Rough figures, taken from calculations and perturbed at random

An Al substitutional on Si neighboring a B substitutional on Si in zinc-blende silicon carbide was studied in approximate HSE06 (remark: Al_Si(0) may not be converged), where its binding energy (positive if they attract) (Al_Si(0) + B_Si(0) → Al_Si–B_Si(0)) equals 0.6 eV. Within approximate HSE06, N on O's site next to Sr on Zr's site in monoclinic ZrO2 [P21/c] is found to have a binding energy (positive if they attract) (N_O(+1) + Sr_Zr(-2) → N_O–Sr_Zr(-1)) of 0.92 eV. Si on Ge's site next to interstitial F in diamond-cubic Ge [Fd-3m] was studied in approximate HSE06, where its binding energy (positive if they attract) (between neutral defects) equals 0.85 eV. Substitutional C neighboring the Cl interstitial in Si (silicon) was studied in approximate HSE06, where its binding energy (positive if they attract) (C_Si(0) + Cl_i(0) + e⁻ → C_Si–Cl_i(-1)) equals 0.98 eV. Within approximate HSE06, a Sc substitutional on Ga neighboring a Zn substitutional on Ga in GaN (gallium nitride) is found to have a binding energy (positive if they attract) (Sc_Ga(0) + Zn_Ga(-1) → Sc_Ga–Zn_Ga(-1)) of 0.26 eV. A Ba substitutional on Hf neighboring a Lu substitutional on Hf in monoclinic hafnium oxide was studied in approximate HSE06 (remark: the host may rearrange around Ba_Hf–Lu_Hf(0); the host may rearrange around Ba_Hf(+1); a lower state of Ba_Hf(+1) may be missing), where its binding energy (positive if they attract) (Ba_Hf(+1) + Lu_Hf(-1) → Ba_Hf–Lu_Hf(0)) equals 0.46 eV. B on Si's site next to O on N's site in Si2N2O [Cmc21] was studied in approximate HSE06, where its binding energy (positive if they attract) (B_Si(-1) + O_N(+1) → B_Si–O_N(0)) equals 2.23 eV. A S substitutional on N neighboring a vacant Al site in AlN (aluminum nitride) was studied in approximate HSE06 (remark: S_N–v_Al can rearrange into a lower defect; v_Al can rearrange into a lower defect), where its binding energy (positive if they attract) (between neutral defects) equals 6.09 eV. A Hf substitutional on Y neighboring a Zr substitutional on Y in cubic yttrium oxide [#206] was studied in approximate HSE06, where its binding energy (positive if they attract) (Hf_Y(0) + Zr_Y(-1) → Hf_Y–Zr_Y(-1)) equals 0.3 eV. A Ga substitutional on Si neighboring a Sb substitutional on Si in zinc-blende SiGe [#216] (ordered alloy phase) was studied in approximate HSE06, where its binding energy (positive if they attract) (Fermi level at the conduction band's bottom) equals 0.17 eV. A Hf substitutional on La neighboring a Si substitutional on La in hexagonal lanthanum oxide [#164] was studied in approximate HSE06, where its binding energy (positive if they attract) (Hf_La(+1) + Si_La(+1) → Hf_La–Si_La(+2)) equals 0.35 eV. Within approximate HSE06, N on O's site next to interstitial H in α-quartz SiO2 [P3221] is found to have a binding energy (positive if they attract) (Fermi level at the valence band's top) of -0.31 eV. A N substitutional on S neighboring the H interstitial in 2H-tungsten disulfide [#194] was studied in approximate HSE06, where its binding energy (positive if they attract) (N_S(-1) + H_i(+1) → N_S–H_i(0)) equals 2.9 eV. The H interstitial neighboring the H interstitial in monoclinic InGaZnO$_{4}$ (IGZO) [#10] (ordered alloy phase) was studied in approximate HSE06, where its binding energy (positive if they attract) (between neutral defects) equals -0.58 eV. Within approximate HSE06, Be on C's site next to Sn on C's site in C [Fd-3m] is found to have a binding energy (positive if they attract) (Be_C(-2) + Sn_C(0) → Be_C–Sn_C(-2)) of -1.41 eV. A C substitutional on N neighboring the O interstitial in beta-silicon nitride was studied in approximate HSE06, where its binding energy (positive if they attract) (between neutral defects) equals 2.07 eV. Within approximate HSE06, a Hf substitutional on Al neighboring a vacant Al site in rhombohedral lanthanum aluminate (remark: the host may rearrange around Hf_Al–v_Al(+2); the host may rearrange around v_Al(+1)) is found to have a binding energy (positive if they attract) (Hf_Al(+1) + v_Al(+1) → Hf_Al–v_Al(+2)) of -0.33 eV. Within approximate HSE06, Ga on In's site next to N on O's site in bixbyite In2O3 [Ia-3] is found to have a binding energy (positive if they attract) (Ga_In(0) + N_O(0) → Ga_In–N_O(0)) of 0.69 eV. An O substitutional on P neighboring a P-on-In antisite in InP (indium phosphide) was studied in approximate HSE06, where its binding energy (positive if they attract) (O_P(+1) + P_In(+2) → O_P–P_In(+3)) equals 0.51 eV. Within approximate HSE06, an As substitutional on Ge neighboring an As substitutional on Ge in rutile germanium dioxide [#136] is found to have a binding energy (positive if they attract) (As_Ge(+1) + As_Ge(+1) → As_Ge–As_Ge(+2)) of -0.49 eV. A Ta substitutional on Sn neighboring a Zn substitutional on Sn in rutile tin dioxide [#136] was studied in approximate HSE06, where its binding energy (positive if they attract) (Ta_Sn(+1) + Zn_Sn(-2) → Ta_Sn–Zn_Sn(-1)) equals 1.14 eV. A F substitutional on O neighboring an O interstitial in monoclinic HfZrO$_{4}$ (HZO) [#7] (ordered alloy phase) was studied in approximate HSE06 (remark: the host may rearrange around F_O–O_i(+2)), where its binding energy (positive if they attract) (F_O(+1) + O_i(+1) → F_O–O_i(+2)) equals -0.05 eV. An O substitutional on Se neighboring the H interstitial in 2H-tungsten diselenide [#194] was studied in approximate HSE06, where its binding energy (positive if they attract) (Fermi level at the conduction band's bottom) equals 0.1 eV. A F substitutional on O neighboring a Hf substitutional on Al in corundum (alumina) was studied in approximate HSE06 (remark: some electrons of F_O–Hf_Al(-4) may be the host's own; some electrons of Hf_Al(-2) may be the host's own), where its binding energy (positive if they attract) (F_O(-1) + Hf_Al(-2) + e⁻ → F_O–Hf_Al(-4)) equals 2.63 eV. A N substitutional on O neighboring the Li interstitial in β-gallium oxide was studied in approximate HSE06, where its binding energy (positive if they attract) (N_O(-1) + Li_i(+1) → N_O–Li_i(0)) equals 0.22 eV.